Estimates, from a fitted model

For each compound: ML-estimated lattice part of the thermal conductivity [W/m·K]; ML-estimated bulk modulus [GPa]; ML-estimated ΔH_f [eV/atom]
Fe2 Ge1 Ti1, 26, 197, -0.46